Output of a DFT surrogate for real and hypothetical materials.

Ca3La2In9Ni12Au4 (C2/m)
functional: ML-r²SCAN
light transmittance τv of a 10 nm layer: 30 %

Au6ZnGe2 (No. 12)
functional: ML-r²SCAN
light transmittance τv of a 10 nm layer: 22 %

LiCrN2 (No. 122)
functional: ML-r²SCAN
light transmittance τv of a 10 nm layer: 47 %

YCu2Ga2 (No. 139)
functional: ML-r²SCAN
light transmittance τv of a 10 nm layer: 46 %

Sr14Ca4Mg2AlCu9 (P-1)
functional: ML-r²SCAN
light transmittance τv of a 10 nm layer: 51 %

DyMnAl3CrC4 (No. 156)
functional: ML-r²SCAN
light transmittance τv of a 10 nm layer: 34 %

W3Nb13 (No. 38)
functional: ML-r²SCAN
light transmittance τv of a 10 nm layer: 20 %

YNiGa3Mg (Cmcm)
functional: ML-r²SCAN
light transmittance τv of a 10 nm layer: 20 %